In place of calculations or measurements, all entries below give a machine-learned model's estimate of what the named method would yield. Some random noise has been added.

For the Sc(0001)/TaN-ended Ta₂N(112̄1) stack with H at 3/4 monolayer coverage between the layers (remark: not checked against measurements), the estimated r²SCAN relaxed separation work is about 2.8 J/m^2.
The estimated r2SCAN+rVV10 value of the work of adhesion (energy per area to part the interface into relaxed surfaces, leaving the impurity where the energy is lower) for NbB(111) coated with Cr(110), with Ti impurities at 8.1e14 cm⁻² at the boundary (remark: this method has passed no lab check, and failed one on pairs that react) is 3.23 J/m^2.
Question: For the Mo(110)/NaCl(110) stack with a sheet density of 4.6e14 Ti atoms per cm² between the layers (remark: this method failed a lab check: a work of adhesion's change between two substrates), what is the work of adhesion (energy per area to part the interface into relaxed surfaces, leaving the impurity where the energy is lower) in estimated r2SCAN+rVV10? Answer: 1.13 J/m^2.
The work of separation (relaxed, with the impurity staying on whichever surface gives the lower energy) that estimated r2SCAN+rVV10 assigns to the Au(111)/VSi₂(0001) junction incorporating S at a dose of 9.4e14 cm^-2 (remark: this method has passed no lab check, and failed one on pairs that react) is about 0.86 J/m^2.
For the interface between Cu(111) and NiGe(111) containing Cr impurities at 9.8e14 cm⁻² (remark: this method has passed no lab check, and failed one on pairs that react), the relaxed film-substrate work of separation expected from estimated r2SCAN+rVV10 is 3.14 J/m^2.
